A fitted model's guesses for real and hypothetical materials (not calculations).

- Ca4LaSbSe4 (P-1), (001) surface plane: ML-r2SCAN+rVV10 ionization energy 4.0 eV
- BiLi2SbTe4 (P2/m), (111) surface plane: ML-r2SCAN+rVV10 ionization energy 4.9 eV
- Ac2TiO5 (Cmc21), (310) surface: ML-r2SCAN ionization energy 5.4 eV
- CaMg5Sb4 (P-3m1), (01-13) surface plane: ML-r2SCAN+rVV10 ionization energy 4.2 eV
- Ba2Ca2Sn3O10 (Cmce), (100) surface: ML-r2SCAN ionization energy 4.9 eV
- TlInAs2O7 (P-1), (01-3) surface: ML-r2SCAN ionization energy 7.1 eV
- Br6MnNa2 (R-3), (0001) surface plane: ML-r2SCAN+rVV10 ionization energy 7.4 eV
- O9Pt3Y2 (P63/mcm), (11-22) surface plane: ML-r2SCAN ionization energy 5.3 eV
- WMo2Te2Se4 (P3m1), (11-20) surface: ML-r2SCAN+rVV10 ionization energy 4.9 eV
- Y3AlO6 (R-3), (0001) surface: ML-r2SCAN ionization energy 5.1 eV
- La2Ta3V3N12 (P1), (10-2) surface: ML-r2SCAN ionization energy 5.1 eV
- CsNaO4Sc2 (P4/nmm), (001) surface plane: ML-r2SCAN+rVV10 ionization energy 2.4 eV
- Ba16HfZr7O32 (C2/m), (20-1) surface: ML-r2SCAN ionization energy 3.8 eV
- LaSe2 (Pnma), (201) surface plane: ML-r2SCAN ionization energy 4.7 eV
- GaInS2Se3 (Cc), (010) surface plane: ML-r2SCAN+rVV10 ionization energy 5.7 eV
- ZnInGaTe4 (I-42m), (110) surface: ML-r2SCAN+rVV10 ionization energy 5.5 eV
- O48ReSi23 (P1), (100) surface plane: ML-r2SCAN ionization energy 6.0 eV
- C3Mg2MnN6 (P-3m1), (01-11) surface plane: ML-r2SCAN ionization energy 4.6 eV
- HNiVO4 (P4322), (110) surface: ML-r2SCAN ionization energy 6.5 eV
- AgInMg2S4 (I-42m), (001) surface plane: ML-r2SCAN+rVV10 ionization energy 6.2 eV
- C22H14Br2N2 (Pnc2), (102) surface plane: ML-r2SCAN ionization energy 5.5 eV
- RbNb3O8 (P-3), (0001) surface: ML-r2SCAN ionization energy 6.2 eV
- BaMnO6Te (C2), (10-1) surface plane: ML-r2SCAN ionization energy 5.8 eV
- RbAgS (P63/mmc), (20-23) surface: ML-r2SCAN ionization energy 3.4 eV